Properties predicted by machine learning for real and hypothetical materials (not simulated directly):

Calculations on Zr2BeGa2 in P4/mbm with ML-r²SCAN yield a reflectance (450 nm) of 47.8 %. With ML-r2SCAN + SOC, we obtain for Cs2AgTaSe4 in No. 70 a valence spin splitting of 0.00 meV. With ML-r²SCAN, we obtain for ScPtIrZn in No. 216 a lowest plasmon of 13.7 eV. Calculations on LiPbAcF8 in Fmmm with ML-r²SCAN yield a hole density of states mass of 12.5 m_e. Calculations on NaLaHg2F8 in No. 97 with ML-r2SCAN shifted to the HSE06 gap yield an onset of direct absorption at 10 per μm of 5.83 eV. With ML-r2SCAN shifted to the HSE06 gap, we obtain for In2HfS5 in Cmcm a refractive index at 589 nm (along c) of 2.87. With ML-r²SCAN, we obtain for LaHf7Zr8Zn8 in Cmmm a wavelength (dip in reflectance) of 540 nm. With ML-r²SCAN, we obtain for ScMn2GeC in No. 2 an elastic constant (C66) of 69.2 GPa. With ML-r²SCAN, we obtain for Sr2SiO3Br2 in No. 87 an electron polaron binding of 98 meV. With ML-r²SCAN, we obtain for Nd3CoAl in No. 12 a reflectance (650 nm) of 56.6 %. With ML-r2SCAN+rVV10, we obtain for Mg3BeSe4 in R-3m (at 300 K) a frequency below which heat is carried (50%) of 74.5 cm-1. With ML-r²SCAN, we obtain for Mn10VFe8W5 in I41/amd a permittivity at 633 nm (ε1) of 0.2. With ML-r²SCAN, we obtain for Hf6Ag3Se4S8 in No. 65 a permittivity at 633 nm (ε1) of 10.2. Calculations on Sm2W2O7 in No. 88 with ML-r2SCAN+U yield a vibrational free energy (298 K) of 29 meV/atom. Calculations on GdNpTe4 in Imm2 with ML-r2SCAN+rVV10 yield a magnetisation of 0.470 T. With ML-r²SCAN, we obtain for Ta2V3Ru in No. 164 a lowest plasmon of 13.2 eV. With ML-r²SCAN, we obtain for La3IrB3Zn2 in No. 189 a reflectance (450 nm) of 49.9 %. With ML-HSE06, we obtain for BiNi2AgO6 in R3 a birefringence of 0.154. With ML-r2SCAN+rVV10, we obtain for C12H8CuIMg4 in P-1 a cohesive energy of 4.96 eV/atom. With ML-r2SCAN shifted to the HSE06 gap + SOC, we obtain for Cs3Tl2Cl5 in R-3m a refractive index at 589 nm (across c) of 1.79. Calculations on the perovskite Ti3AlC(100)/tetragonal tellurium dioxide (101) interface with ML-r2SCAN+rVV10 yield an interface dipole of -0.11 eV. With ML-r²SCAN, we obtain for Ra2ReGaO6 in No. 139 a cohesive energy of 5.41 eV/atom. With ML-r²SCAN, we obtain for MgAl7In8Cu8 in Cmcm a resistivity times mean free path along worst axis of 19.7 ×10⁻¹⁶ Ω m². Calculations on Ag3CeH8 in No. 1 with ML-PBEsol+U yield a largest clamped film e31f of 0.67 C/m².